Estimates, from a fitted model

# ML-estimated polycrystalline shear modulus [gigapascals]; ML-estimated compression modulus [gigapascals]; ML-estimated thermal conductivity [W/(cm K)]; ML-estimated enthalpy of formation from the elements [eV/atom]
Ta3Ge4 101 180 0.09 -0.30
C2SiTa5 144 270 0.21 -0.64
Y2MnSi2 64 90 0.032 -0.75
Tb2Ni3Ge5 56 120 0.15 -0.68
Mg2Sc4H2SeS8 28.7 56 0.021 -1.7
Te2N2O 12.2 19 0.021 0.17
sodium aluminum bromide (NaAlBr4) 4.99 10 0.0065 -1.6
Ho0.5Er0.5 27.1 43 0.10 -0.08
Co0.95In0.05Ge 88 160 0.15 -0.21
Ta0.75Hf0.25C0.99 215 320 0.40 -0.9
Sr3Hf2Cu3O10 73 120 0.034 -2.6
iodine(I) fluoride (IF) 7.2 12 0.012 -0.9
HfCo3 62 180 0.31 -0.31
Eu2Ge2O7 51 120 0.044 -2.7
CaFe(TeS3)2 18.0 32 0.012 -0.59
Ni4Sb9.07Sn2.93 40.1 80 0.19 -0.22